compound & symmetry & method & least unscreened plasma energy over polarisations [eV] \\
\hline
MgGa$_{4}$Cr$_{2}$In & R-3m, rhombohedral & ML-r2SCAN meta-GGA & 2.81 \\
OTiTaGe2 & I-4m2 & ML-r2SCAN meta-GGA & 2.50 \\
Zn$_{3}$Cu$_{2}$Ni$_{4}$Ag$_{3}$Ir$_{2}$Pd$_{4}$ & R3m, rhombohedral & ML-r2SCAN meta-GGA & 3.34 \\
Ti2V2Pd & I4/mmm & ML-r2SCAN meta-GGA & 2.64 \\
GaRu6Zn5 & Cmmm & ML-r2SCAN meta-GGA & 5.06 \\
Y$_{2}$MgAu$_{4}$Ir$_{3}$ & P-4m2, tetragonal & ML-r2SCAN meta-GGA & 3.22 \\
La$_{3}$AgSn$_{3}$ & C2/m, monoclinic & ML-r2SCAN meta-GGA & 1.29 \\
Gd$_{2}$Al$_{3}$Ge$_{4}$ & Cmce, orthorhombic & ML-r2SCAN meta-GGA & 1.99 \\
Sr$_{2}$Al$_{2}$ZnIn$_{2}$Ni & I4mm, tetragonal & ML-r2SCAN meta-GGA & 3.53 \\
CaZrTaIr$_{2}$ & I-4m2, tetragonal & ML-r2SCAN meta-GGA & 3.31 \\
La$_{3}$Ti$_{2}$Cu$_{4}$ & C2/m, monoclinic & ML-r2SCAN meta-GGA & 1.99 \\
Ce$_{7}$NpZn$_{6}$Ag$_{42}$ & P4/nbm, tetragonal & ML-r2SCAN meta-GGA & 2.74 \\
In$_{4}$As$_{3}$Bi$_{2}$ & C2/m, monoclinic & ML-r2SCAN+rVV10 & 2.81 \\
YMn2GeB & I4mm, No. 107 & ML-r2SCAN meta-GGA & 1.88 \\
ZrAl$_{4}$Cu$_{3}$Ni$_{12}$ & Amm2, orthorhombic & ML-r2SCAN meta-GGA & 2.59 \\
RhPt$_{2}$Ge$_{4}$ & C2/m, monoclinic & ML-r2SCAN meta-GGA & 2.77 \\
PdAu$_{5}$Mg$_{4}$ & Immm, orthorhombic & ML-r2SCAN meta-GGA & 6.35 \\
CaNi$_{4}$B$_{2}$ & P-3m1, trigonal & ML-r2SCAN meta-GGA & 2.96 \\
CaFe$_{2}$Zn$_{2}$ & P4/nmm, tetragonal & ML-r2SCAN meta-GGA & 2.78 \\
SrAlV7Sn2GeAs & Imm2 & ML-r2SCAN meta-GGA & 1.21 \\
LaPdIrIn & P-6m2, hexagonal & ML-r2SCAN meta-GGA & 3.08 \\
Hf$_{9}$V$_{3}$Fe$_{17}$W$_{7}$ & I4$_{1}$md, tetragonal & ML-r2SCAN meta-GGA & 2.06 \\
Sr2Co2In & C2/c & ML-r2SCAN meta-GGA & 1.64 \\
Pt$_{4}$MnZn$_{5}$ & P4/mmm, tetragonal & ML-r2SCAN meta-GGA & 4.60 \\